Values estimated by a neural network for materials that may not exist.

Q: What does ML-r2SCAN+U give for triclinic CrAgF6 (P-1)?
A: The phonon cutoff frequency is 699 1/cm.

Q: What does ML-r²SCAN give for monoclinic Mg2Ba2As2S (C2/m)?
A: The phonon cutoff frequency is 385 1/cm.

Q: What does ML-r2SCAN+U give for trigonal FeCu2SO4 (P-3m1)?
A: The phonon cutoff frequency is 941 1/cm.

Task: estimate the ML-r²SCAN result for orthorhombic ruthenium diarsenide (Pnnm).
Answer: phonon cutoff frequency 319 1/cm

Task: estimate the ML-r²SCAN result for Y8MnCu2NiS16 (F-43m).
Answer: phonon cutoff frequency 349 1/cm

Task: estimate the ML-r2SCAN+rVV10 result for C6H4Cl2TlN2S (P21/m).
Answer: phonon cutoff frequency 3258 1/cm

Q: What does ML-r2SCAN+rVV10 give for cubic Sc3SbSe3 (I4132)?
A: The phonon cutoff frequency is 284 1/cm.

Task: estimate the ML-r²SCAN result for cubic Pt2Ta3C (P4132).
Answer: phonon cutoff frequency 683 1/cm

Q: What does ML-r²SCAN give for Sn3P4 (C2/c)?
A: The phonon cutoff frequency is 358 1/cm.

Q: What does ML-r2SCAN+U give for orthorhombic FeCaGeO4 (Imma)?
A: The phonon cutoff frequency is 772 1/cm.

Task: estimate the ML-r2SCAN+rVV10 result for tetragonal Ni2MgP2 (I4/mmm).
Answer: phonon cutoff frequency 453 1/cm

Task: estimate the ML-r²SCAN result for trigonal NiMnGe (P3m1).
Answer: phonon cutoff frequency 278 1/cm

Q: What does ML-r²SCAN give for trigonal Ga5CuP8 (P31m)?
A: The phonon cutoff frequency is 439 1/cm.

Q: What does ML-r2SCAN+U give for trigonal IrMnHgO6 (P-31c)?
A: The phonon cutoff frequency is 694 1/cm.

Task: estimate the ML-r²SCAN result for orthorhombic ScCoTe (Cmcm).
Answer: phonon cutoff frequency 295 1/cm

Task: estimate the ML-r2SCAN+rVV10 result for monoclinic Ba2SiSe2S2 (P21/m).
Answer: phonon cutoff frequency 536 1/cm

Task: estimate the ML-r²SCAN result for orthorhombic scandium oxyorthosilicate (Cmcm).
Answer: phonon cutoff frequency 1033 1/cm

Q: What does ML-r2SCAN+rVV10 give for triclinic Ag3VGe4Te3Se5 (P-1)?
A: The phonon cutoff frequency is 278 1/cm.

Task: estimate the ML-r²SCAN result for rhombohedral LaKO2 (R-3m).
Answer: phonon cutoff frequency 477 1/cm

Q: What does ML-r²SCAN give for triclinic Au2CSe (P1)?
A: The phonon cutoff frequency is 1218 1/cm.

Task: estimate the ML-r2SCAN+rVV10 result for monoclinic LaLiS2 (P21/c).
Answer: phonon cutoff frequency 435 1/cm

Task: estimate the ML-r²SCAN result for cubic GaCo4CuSe8 (F-43m).
Answer: phonon cutoff frequency 307 1/cm

Task: estimate the ML-r²SCAN result for triclinic Y13Gd3O23 (P1).
Answer: phonon cutoff frequency 611 1/cm

Q: What does ML-r²SCAN give for monoclinic Ga2YN3 (Cc)?
A: The phonon cutoff frequency is 734 1/cm.

Q: What does ML-r2SCAN+rVV10 give for tetragonal AgDyS2 (P-421m)?
A: The phonon cutoff frequency is 325 1/cm.

Q: What does ML-r²SCAN give for monoclinic Pt5Zn2Mg3F30 (C2/c)?
A: The phonon cutoff frequency is 690 1/cm.

Q: What does ML-r²SCAN give for trigonal Ru12ZrHf3C3N (P-31m)?
A: The phonon cutoff frequency is 686 1/cm.

Task: estimate the ML-r²SCAN result for monoclinic yttrium sulfate (C2/c).
Answer: phonon cutoff frequency 1328 1/cm

Q: What does ML-r²SCAN give for trigonal FeBe2SrH8 (P-3m1)?
A: The phonon cutoff frequency is 2140 1/cm.

Q: What does ML-r²SCAN give for tetragonal CdRu3W3 (P4/nmm)?
A: The phonon cutoff frequency is 259 1/cm.

Q: What does ML-r2SCAN+U give for orthorhombic Y3SiO7 (P212121)?
A: The phonon cutoff frequency is 938 1/cm.

Task: estimate the ML-r2SCAN+rVV10 result for orthorhombic Zn2BF7 (Pbcn).
Answer: phonon cutoff frequency 1169 1/cm